Estimated by a model fitted to DFT

{"formula": "cubic LuPd (110) with a rhombohedral PdCoO2 (01-12) overlayer", "xc": "ML-estimated r2SCAN+rVV10", "interfacial work of separation [J/m2]": 3.23}